These calculated values have been blurred a little, so none is exact.

At the approximate r2SCAN+rVV10 with HSE06 band edges level, the band offset CBM(LaOCl) − CBM(MoSi2N4) for the 2D heterostructure LaOCl/MoSi2N4 is 1.30 eV.
Method: approximate r2SCAN+rVV10 with HSE06 band edges; property: band offset CBM(PdS2) − CBM(MoSeTe); structure: the 2D heterostructure PdS2/MoSeTe; value: about 0.06 eV.
The approximate r2SCAN+rVV10 with HSE06 band edges value of the band offset CBM(MoTeS) − CBM(Mo0.75W0.25Te2) for MoTeS on Mo0.75W0.25Te2 is about -1.03 eV.
Using approximate r2SCAN+rVV10 with HSE06 band edges, we find that the band offset CBM(SnS) − CBM(WTeS) for the 2D heterostructure SnS/WTeS is about 1.2 eV.
Our approximate r2SCAN+rVV10 with HSE06 band edges estimate of the band offset CBM(HfNI) − CBM(ZrS3) for the 2D heterostructure HfNI/ZrS3 is about 0.64 eV.
The table lists the approximate r2SCAN+rVV10 with HSE06 band edges band offset CBM(WSeS) − CBM(HfS2) for the 2D heterostructure WSeS/HfS2 as about 1.09 eV.
With approximate r2SCAN+rVV10 with HSE06 band edges, the band offset CBM(MoS2) − CBM(ZrNBr) for the 2D heterostructure MoS2/ZrNBr is about 0.52 eV.
Our approximate r2SCAN+rVV10 with HSE06 band edges estimate of the band offset CBM(MoSe2) − CBM(TeO2) for the 2D heterostructure MoSe2/TeO2 is -0.9 eV.
When the 2D heterostructure PtSeS/MoSe2 is treated with approximate r2SCAN+rVV10 with HSE06 band edges, the band offset CBM(PtSeS) − CBM(MoSe2) is -0.87 eV.
Approximate r2SCAN+rVV10 with HSE06 band edges predicts the band offset CBM(SnSe2) − CBM(WSe2) for the 2D heterostructure SnSe2/WSe2 to be -1.78 eV.
Note that the approximate r2SCAN+rVV10 with HSE06 band edges band offset CBM(WSe2) − CBM(SbI3) for the 2D heterostructure WSe2/SbI3 is about 0.4 eV.
What does approximate r2SCAN+rVV10 with HSE06 band edges give for the band offset CBM(PdS2) − CBM(WSe2) of PdS2 on WSe2? -0.2 eV.
Turning to the 2D heterostructure BiClTe/HfS3, the approximate r2SCAN+rVV10 with HSE06 band edges band offset CBM(BiClTe) − CBM(HfS3) amounts to about -0.05 eV.
In the case of WTeS on PtS2, the band offset CBM(WTeS) − CBM(PtS2) from approximate r2SCAN+rVV10 with HSE06 band edges is 0.31 eV.
Turning to BN on CaFI, the approximate r2SCAN+rVV10 with HSE06 band edges band offset CBM(BN) − CBM(CaFI) amounts to about 0.53 eV.
When MoTeSe on Mo0.25W0.75Se2 is treated with approximate r2SCAN+rVV10 with HSE06 band edges, the band offset CBM(MoTeSe) − CBM(Mo0.25W0.75Se2) is about -0.78 eV.
For reference, the approximate r2SCAN+rVV10 with HSE06 band edges band offset CBM(WSeTe) − CBM(MoTe2) for the 2D heterostructure WSeTe/MoTe2 is about 0.5 eV.
Result for InSe on MoSeTe, approximate r2SCAN+rVV10 with HSE06 band edges level, band offset CBM(InSe) − CBM(MoSeTe): -0.72 eV.
